ML estimates for materials that may not exist (not first-principles results).

With ML-r²SCAN, we obtain for K2BeSiS4 (C2/c) an orientation-averaged linear expansion coefficient α(300 K) of 24.3 ppm/°C. Calculations on Co2As (Pnnm) with ML-r²SCAN yield an orientation-averaged linear expansion coefficient α(300 K) of 14.9 ppm/°C. With ML-r²SCAN, we obtain for MgMn7CuAg21 (P4/mmm, no. 123) an orientation-averaged linear expansion coefficient α(300 K) of 19.0 ppm/°C. Calculations on NiPtPb3O6 (C2/c) with ML-r2SCAN, quasi-harmonic to first order yield a r²SCAN orientation-averaged coefficient of linear thermal expansion at 300 K of 10.2 ppm/°C. With ML-r2SCAN+U+rVV10, we obtain for Mg3Ni3MnO8 (Pbca, no. 61) an orientation-averaged linear expansion coefficient α(300 K) of 8.6 ppm/°C. With ML-r2SCAN, quasi-harmonic to first order, we obtain for W10C7 (P321, no. 150) a r²SCAN orientation-averaged coefficient of linear thermal expansion at 300 K of 4.9 ppm/°C. Calculations on Sr2AuI7 (Imm2, no. 44) with ML-r2SCAN+rVV10, quasi-harmonic to first order yield a r²SCAN orientation-averaged coefficient of linear thermal expansion at 300 K of 24.8 ppm/°C. Calculations on Ta5Ru (C2/m, no. 12) with ML-r2SCAN, quasi-harmonic to first order yield a r²SCAN orientation-averaged coefficient of linear thermal expansion at 300 K of 5.9 ppm/°C. Calculations on triclinic CaSi2O5 with ML-r²SCAN yield an orientation-averaged linear expansion coefficient α(300 K) of 8.3 ppm/°C. Calculations on Sc2Ni (I4/mmm, no. 139) with ML-r²SCAN yield an orientation-averaged linear expansion coefficient α(300 K) of 11.9 ppm/°C. Calculations on InSbN2 (Pna21, no. 33) with ML-r²SCAN yield an orientation-averaged linear expansion coefficient α(300 K) of 5.8 ppm/°C. Calculations on Cs2LiAsO4 (Cmc21, no. 36) with ML-r2SCAN, quasi-harmonic to first order yield a r²SCAN orientation-averaged coefficient of linear thermal expansion at 300 K of 23.2 ppm/°C.